Crystal  Space group  Case  Functional  Surface energy [J/m2]
vanadium potassium lead bromide (V₈KPb₈Br₂₃)  Cm  (010) surface plane  ML-r2SCAN+rVV10  0.34
Au₂ZrAsP  Pm  (011) surface plane  ML-r2SCAN+rVV10  0.93
WRh₃MoTa₄Mg₄Lu₃  Cmmm  (041) surface plane  ML-DFT-r2SCAN  1.74
CdAg₂SiTeS₃  Cm  (31-3) surface plane  ML-DFT-r2SCAN  0.36
copper oxide (CuO)  P6₃mc  (11-20) surface plane  ML-r2SCAN+U  0.98
HgLi₂SiSe₄  I-42m  (110) surface plane  ML-r2SCAN+rVV10  0.48
Ga₂Ba₆TeO₁₂  Fmmm  (117) surface plane  ML-r2SCAN+rVV10  1.02
zinc telluride (ZnTe)  P6₃/mmc  (11-24) surface plane  ML-r2SCAN+rVV10  0.31